# A fitted model's guesses for known or invented materials (not first-principles results)

When La vacancy in LaSe2 (R3) (in the growth that favours it most) is calculated with ML-r2SCAN with HSE06 band edges (remark: further charges may be stable), the defect formation enthalpy with the Fermi energy at midgap is 1.03 eV.
When Mg on Ga's site in GaSeI (I41/a) is calculated with an ML model of the study of a defect (r2SCAN+rVV10, against HSE06's band edges, with one trapped carrier's self-interaction removed) (remark: further charges may be stable), the formation energy of the defect with the Fermi level at mid-gap, under growth conditions that favour it is 0.73 eV.
We ran an ML model of the study of a defect (r2SCAN+rVV10, against HSE06's band edges, with one trapped carrier's self-interaction removed) on N on O's site in PdSnO3 (P21/c) (remark: further charges may be stable) and found that its formation energy of the defect with the Fermi level at mid-gap, under growth conditions that favour it is 3.14 eV.
When N_{O} in monoclinic ScNbO4 (P2/c, no. 13) (growth conditions giving the lowest defect formation energy) is calculated with ML-r2SCAN with HSE06 band edges (remark: further charges may be stable), the defect formation enthalpy with the Fermi energy at midgap is 2.06 eV.
We ran ML-r2SCAN with HSE06 band edges on H_{i} in triclinic BaZnP2O7 (P-1, no. 2) (growth conditions giving the lowest defect formation energy) (remark: further charges may be stable) and found that its defect formation enthalpy with the Fermi energy at midgap is 1.23 eV.
We ran ML-r2SCAN with HSE06 band edges on Y_{Ca} in triclinic CaGe2O5 (growth conditions giving the lowest defect formation energy) (remark: further charges may be stable) and found that its defect formation enthalpy with the Fermi energy at midgap is -0.61 eV.
When O_{i} in tetragonal ZnReO3 (I4/mcm, no. 140) (growth conditions giving the lowest defect formation energy) is calculated with ML-r2SCAN with HSE06 band edges (remark: further charges may be stable), the defect formation enthalpy with the Fermi energy at midgap is 1.97 eV.
We ran an ML model of the study of a defect (r2SCAN+rVV10, against HSE06's band edges, with one trapped carrier's self-interaction removed) on Sn_{Te} in rhombohedral KSmTe2 (R-3m, no. 166) (remark: further charges may be stable) and found that its formation energy of the defect with the Fermi level at mid-gap, under growth conditions that favour it is 2.04 eV.
We ran ML-r2SCAN with HSE06 band edges on As on Rb's site in RbZrAsSe (R3m) (in the growth that favours it most) (remark: further charges may be stable) and found that its defect formation enthalpy with the Fermi energy at midgap is 1.44 eV.
When O_{F} in orthorhombic LuF3 (growth conditions giving the lowest defect formation energy) is calculated with ML-r2SCAN with HSE06 band edges (remark: further charges may be stable), the defect formation enthalpy with the Fermi energy at midgap is 0.69 eV.
We ran ML-r2SCAN with HSE06 band edges on Al vacancy in ZnAl4O7 (C2/c) (in the growth that favours it most) (remark: further charges may be stable) and found that its defect formation enthalpy with the Fermi energy at midgap is 3.51 eV.
We ran an ML model of the study of a defect (r2SCAN+rVV10, against HSE06's band edges, with one trapped carrier's self-interaction removed) on Li_{Cd} in tetragonal Mg2Cd3TeS4 (I-4m2, no. 119) (remark: further charges may be stable) and found that its formation energy of the defect with the Fermi level at mid-gap, under growth conditions that favour it is 0.09 eV.
We ran ML-r2SCAN with HSE06 band edges on Pb_{i} in orthorhombic Hf3Ge2PbO12 (Pmn21, no. 31) (growth conditions giving the lowest defect formation energy) (remark: further charges may be stable) and found that its defect formation enthalpy with the Fermi energy at midgap is 2.99 eV.
When Rb_{i} in monoclinic Rb3In2As3 (P21/m, no. 11) (growth conditions giving the lowest defect formation energy) is calculated with ML-r2SCAN+rVV10 with HSE06 band edges (remark: further charges may be stable), the defect formation enthalpy with the Fermi energy at midgap is 0.97 eV.
When Hf_{Bi} in orthorhombic Bi2O2(SeO3) (Aem2, no. 39) (growth conditions giving the lowest defect formation energy) is calculated with ML-r2SCAN+rVV10 with HSE06 band edges (remark: further charges may be stable), the defect formation enthalpy with the Fermi energy at midgap is 0.79 eV.
We ran ML-r2SCAN+rVV10 with HSE06 band edges on Br_{O} in orthorhombic ScInO3 (Cmc21, no. 36) (growth conditions giving the lowest defect formation energy) (remark: further charges may be stable) and found that its defect formation enthalpy with the Fermi energy at midgap is 1.42 eV.
We ran an ML model of the study of a defect (r2SCAN, against HSE06's band edges) on B_{i} in orthorhombic ordered Hg0.75Mg0.25Se (Pmn21, no. 31) (remark: further charges may be stable) and found that its formation energy of the defect with the Fermi level at mid-gap, under growth conditions that favour it is 0.73 eV.
When F_{O} in orthorhombic Y2W3O12 (Pbcn, no. 60) (growth conditions giving the lowest defect formation energy) is calculated with ML-r2SCAN with HSE06 band edges (remark: further charges may be stable), the defect formation enthalpy with the Fermi energy at midgap is 1.08 eV.
We ran ML-r2SCAN with HSE06 band edges on H_{i} in orthorhombic LaSi2P6 (Cmc21, no. 36) (growth conditions giving the lowest defect formation energy) (remark: further charges may be stable) and found that its defect formation enthalpy with the Fermi energy at midgap is 1.12 eV.
When Pd_{Zn} in tetragonal ordered ZnSe0.5S0.5 (P-4m2, no. 115) (growth conditions giving the lowest defect formation energy) is calculated with ML-r2SCAN with HSE06 band edges (remark: further charges may be stable), the defect formation enthalpy with the Fermi energy at midgap is 1.18 eV.
We ran an ML model of the study of a defect (r2SCAN, against HSE06's band edges) on interstitial H in In2Ga3Fe3O12 (Ia-3) (remark: further charges may be stable) and found that its formation energy of the defect with the Fermi level at mid-gap, under growth conditions that favour it is 0.30 eV.
We ran ML-r2SCAN+rVV10 with HSE06 band edges on Re_{Mo} in hexagonal MoSeS (P-6m2, no. 187) (growth conditions giving the lowest defect formation energy) (remark: further charges may be stable) and found that its defect formation enthalpy with the Fermi energy at midgap is 0.23 eV.
When P_{Ge} in orthorhombic Zn2GeO4 (Pnma, no. 62) (growth conditions giving the lowest defect formation energy) is calculated with ML-r2SCAN with HSE06 band edges (remark: further charges may be stable), the defect formation enthalpy with the Fermi energy at midgap is -1.13 eV.
When N_{O} in monoclinic Ti2ZrO3 (Pm, no. 6) (growth conditions giving the lowest defect formation energy) is calculated with ML-r2SCAN with HSE06 band edges (remark: further charges may be stable), the defect formation enthalpy with the Fermi energy at midgap is 0.23 eV.
When N_{O} in monoclinic Hf3SnO8 (P2, no. 3) (growth conditions giving the lowest defect formation energy) is calculated with ML-r2SCAN with HSE06 band edges (remark: further charges may be stable), the defect formation enthalpy with the Fermi energy at midgap is 2.88 eV.
When Zn_{i} in tetragonal BeSnAs2 (I-42d, no. 122) is calculated with an ML model of the study of a defect (r2SCAN, against HSE06's band edges) (remark: further charges may be stable), the formation energy of the defect with the Fermi level at mid-gap, under growth conditions that favour it is 2.77 eV.
When C_{P} in cubic Si3P4 (P-43m, no. 215) (growth conditions giving the lowest defect formation energy) is calculated with ML-r2SCAN with HSE06 band edges (remark: further charges may be stable), the defect formation enthalpy with the Fermi energy at midgap is 2.09 eV.
When substitutional cerium on the palladium site in Sm2MgPdO6 (P21/c) is calculated with an ML model of the study of a defect (r2SCAN, against HSE06's band edges) (remark: further charges may be stable), the formation energy of the defect with the Fermi level at mid-gap, under growth conditions that favour it is 1.61 eV.
When Li_{Cd} in rhombohedral ordered CdSe0.2S0.8 (R3m, no. 160) (growth conditions giving the lowest defect formation energy) is calculated with ML-r2SCAN+rVV10 with HSE06 band edges (remark: further charges may be stable), the defect formation enthalpy with the Fermi energy at midgap is 0.29 eV.
We ran ML-r2SCAN with HSE06 band edges on Pb_{C} in hexagonal PbC (P63mc, no. 186) (growth conditions giving the lowest defect formation energy) (remark: further charges may be stable) and found that its defect formation enthalpy with the Fermi energy at midgap is 2.75 eV.
When Al on Si's site in BaZn2MgSi2O8 (P-3) (in the growth that favours it most) is calculated with ML-r2SCAN with HSE06 band edges (remark: further charges may be stable), the defect formation enthalpy with the Fermi energy at midgap is 0.54 eV.
When H_{i} in monoclinic YCuSe2 (C2/m, no. 12) (growth conditions giving the lowest defect formation energy) is calculated with ML-r2SCAN with HSE06 band edges (remark: further charges may be stable), the defect formation enthalpy with the Fermi energy at midgap is 1.85 eV.